Estimates only: a machine-learned model predicted what each named method would give, and no value below is a calculation or measurement. Some random noise has been added.

Next is Al on the Ge sublattice sitting between the MoNi4 film and the Ge(001) surface (remark: an idealized interface), where ML-predicted r2SCAN puts the segregation energy (negative when the best interface site is more stable than a site inside the semiconductor) at about -0.7 eV.
Using ML-predicted r2SCAN, we find that the interface segregation energy (lowest-energy interface site minus semiconductor bulk site) for one Sb atom in place of a host Si atom at the Si(001) face beneath a layer of amorphous Al2Ti2O7 (remark: an idealized interface; a learned potential made the glass) is -0.2 eV.
ML-predicted r2SCAN predicts the segregation energy (final minus initial energy as the dopant leaves the semiconductor interior for the best interface site) for an interface between BaSi6 and Si(001) containing H at an interstitial site (remark: an idealized interface) to be -1.4 eV.
In this work, the association energy (energy released on pairing, with all species neutral) for the first-neighbour pair formed by the Bi_P substitutional defect and a single Pd interstitial in InP (F-43m) at the ML-predicted HSE06 level is 0.51 eV.
Question: For the nearest-neighbour configuration of a single vanadium atom replacing Mg and C at an interstitial site in MgO (Fm-3m), what is the pairing energy (isolated neutral defects minus neutral pair, positive if bound) in ML-predicted HSE06? Answer: about 5.65 eV.
When substitutional Ga on the Si site where Ti3Au (relaxed from COD 1510314) meets Si(001) (remark: an idealized interface) is treated with ML-predicted r2SCAN, the interface segregation energy is -1.5 eV.
Note on a substitutional Mg atom placed at the SrSi-on-SiGe(110) interface (remark: an idealized interface): segregation energy (final minus initial energy as the dopant leaves the semiconductor interior for the best interface site) with ML-predicted r2SCAN is -2.61 eV.
The pair dissociation energy (energy needed to split the neutral pair into isolated neutral defects) that ML-predicted HSE06 assigns to a pair of adjacent defects in SiGe, ordered as zinc blende (the real alloy is random) comprising substitutional Co on the Si site and Li at a site normally held by Si is 0.76 eV.
